ordered Zn0.5Cd0.5SiN2 (C2, No. 5), (110) face; ML-r2SCAN; ionization potential (IP) 5.14 eV
amorphous Al30Bi55Sn15 alloy; ML-r2SCAN with HSE06's shift (remark: a learned potential made the glass; this method failed a lab check); predicted Tauc-plot optical bandgap 0.87 eV